Surrogate-model predictions

Formula & Symmetry & Case & Theory & Remark & Result \\
\hline
HfSiO4 & I41/amd & Ti migration by the interstitial mechanism, zircon-type, charge +3 & estimated hybrid DFT (HSE06) & - & migration barrier 0.67 eV \\
monoclinic HfO2 & P21/c & N on O's site next to interstitial Fe & ML-hybrid DFT (HSE06) & - & pair binding energy (N(O)⁻¹ + Feᵢ⁰ ⇌ (N(O)-Feᵢ)⁻¹, > 0 is attractive) 0.25 eV \\
h-BN & P6₃/mmc & chromium interstitial complexed with fluorine at the nitrogen position & ML-predicted hybrid DFT (HSE06) & shallow levels aren't counted & (+3/+4) CTL above the VBM 0.18 eV \\
HfZrO4 & Pc & Ca on Zr's site next to interstitial Cu, an ordered alloy & ML-hybrid DFT (HSE06) & shallow levels aren't counted & (−1/0) CTL above the VBM 2.75 eV \\